Ag34Ge24Se15Te27 glass
functional: ML-r2SCAN+rVV10
remark: a learned potential made the glass
E_form: 0.00 eV atom⁻¹

Ge37S27Te36 glass
functional: ML-r2SCAN+rVV10
remark: a learned potential made the glass
E_form: -0.07 eV atom⁻¹

Ag37In16Se47 glass
functional: ML-r2SCAN+rVV10
remark: a learned potential made the glass
E_form: -0.25 eV atom⁻¹

amorphous Fe35Co38B27
functional: ML-r2SCAN
remark: a learned potential made the glass
E_form: -0.02 eV atom⁻¹